Approximate values from a learned model for possibly hypothetical materials (not simulated directly):

NaSc4SiTe5 (space group C2/m) by ML-DFT-r2SCAN → mean linear CTE at 300 K 16.0 ppm/K